{"compound": "MoO2(100) [P4_2/mnm]/MgO2H2(0001) [P-3m1] interface, fit 2", "method": "ML-r²SCAN+rVV10 with HSE06 band edges", "remark": "this method failed a lab check", "electron Schottky barrier [eV]": 5.5}
{"compound": "ZrTe(10-11) [P-6m2]/BeSiN2(010) [Pna2_1] interface", "method": "ML-r²SCAN+rVV10", "remark": "this method failed a lab check", "interfacial work of separation [J/m^2]": 2.2}
{"compound": "interface of InP with AlSb0.875As0.125, coherently strained to (001)-oriented InAs", "method": "ML-HSE06 + SOC", "remark": "this method failed a lab check", "conduction band offset of AlAs0.125Sb0.875 with respect to InP [eV]": 0.9}
{"compound": "BaW2O7", "space_group": "P2_1/c", "system": "(011) surface plane", "method": "ML-r²SCAN", "surface energy σ [J/m^2]": 0.5}